Approximate values from a learned model.

Formula; Space group; System; Functional; Remark; Result
1L-TiS3/Ir(111) interface; -; -; ML-r2SCAN+rVV10; -; unrelaxed work of separation 2.11 J/m²
monoclinic BiK2CsCl6; C2/c, #15; -; ML-r2SCAN+rVV10; -; electron effective mass 2.12 m_e
monoclinic Bi2Ba6S9; C2/c, #15; -; ML-r2SCAN; -; bulk modulus 36.8 GPa
tetragonal NiPdP2; P4/ncc, #130; -; ML-r2SCAN; -; estimated band gap 0.00 eV
tetragonal Pt4NiCo; P4/mmm, #123; neutral vacant Ni site, at the Ni-rich extreme; ML-r2SCAN; -; formation energy 1.32 eV
hexagonal Zn2CuCa2As3; P6_3/mmc, #194; -; ML-HSE06; -; electronic permittivity 10.4
monoclinic C5H4N2O5Ca; P2_1/c, #14; -; ML-HSE06; -; estimated band gap 4.45 eV
In0.8125Ga0.1875Sb/In0.875Al0.125As on In0.3125Ga0.6875Sb(001); -; -; ML-HSE06+SOC; this method failed a lab check; hole barrier from the first layer into the second 0.62 eV
Sr3SmRhO6; R-3c; Sr migration by the interstitial mechanism, charge: 2, path: the easiest; ML-r2SCAN on a learned potential's paths; -; migration barrier 0.30 eV
SbAsSeS2; P21/c; (001) surface; ML-r2SCAN+rVV10; -; ionization potential 5.70 eV
monolayer TiS3 on AuAl2(111); -; -; ML-r2SCAN+rVV10; -; unrelaxed work of separation 1.66 J/m²
rhombohedral PaRbP2; R-3m, #166; (0001) facet; ML-r2SCAN+rVV10; -; surface energy 0.58 J/m2
AgMg(110)/rutile-type ZnF2(110); -; -; ML-r2SCAN+rVV10; this method failed a lab check; work of separation 1.15 J/m²
crystalline Ti3AlC4 on amorphous HfO2; -; -; ML-r2SCAN; a learned potential made the glass; unrelaxed work of separation 3.55 J/m²
YF3(010) covered by ScPtSb(110); -; -; ML-r2SCAN+rVV10 with HSE06 band edges; -; valence offset (film less substrate) 7.04 eV
amorphous Al0.6Sn0.4O1.46N0.16 on 4H-SiC; -; -; ML-r2SCAN with hybrid band edges; "a learned potential made the glass; this method failed a lab check"; electron barrier -1.02 eV